About these data: all values are estimated by a machine-learned model of the named method and are neither calculated nor measured. Some random noise has been added.

Method: estimated HSE06; property: neutral complex binding energy; structure: wurtzite GaN with interstitial Sc sitting right next to O at a site normally held by N; value: 0.7 eV.
Entry for a layer of Ni(111) on a substrate of Al2O3(11-20) (corundum structure) with 9.8e14 atoms/cm² of C sandwiched between them (remark: this method failed a lab check: a work of adhesion's change between two substrates): estimated r2SCAN+rVV10 impurity-modified work of separation = about 0.68 J/m2.
The estimated HSE06 result for the pairwise binding energy of the first-neighbour pair formed by interstitial Sc and an interstitial Ag atom in polar orthorhombic HfO2 (remark: all defects neutral) is 0.42 eV.
Within estimated HSE06, the complex binding energy (sum of the two neutral formation energies minus that of the neutral pair) for tetragonal SrTiO3 with interstitial B sitting right next to the Au_i defect comes to about 1.8 eV.
Within the estimated HSE06 approximation, the pair binding energy (energy of the isolated neutral defects minus that of the neutral pair) for the nearest-neighbour pair of substitutional H on the O site and the Na interstitial in θ-Al2O3 takes the value about 2.88 eV.
The estimated HSE06 prediction for the binding energy (cost of moving the two defects far apart, all species neutral) of zinc-blende ZnTe containing the Cu_i defect and an empty Zn lattice site as nearest neighbours is 3.27 eV.
Density functional theory with estimated HSE06 puts the defect binding energy (pair and separate parts all uncharged, positive means bound) for N substituting for O paired with the Ta-on-Sn substitution at nearest-neighbour distance in rutile SnO2 at 1.9 eV.
Turning to an extra C atom between lattice sites at the interface of Si(001) with an overlayer of Ti2AlN (MAX phase) (remark: an idealized interface), the estimated r2SCAN dopant segregation energy amounts to -3.2 eV.
The short answer is that the estimated r2SCAN dopant segregation energy (positive if the dopant prefers the semiconductor interior to every interface site) for interstitial N at the junction of NiSi (MnP type) and Ge(110) (remark: an idealized interface) is about -1.67 eV.
We report the estimated HSE06 binding energy (drop in energy from two distant neutral defects to one neutral pair) for one Mo atom adsorbed on the sheet and a single Ag adatom side by side in monolayer MoTe2 as about 1.68 eV.
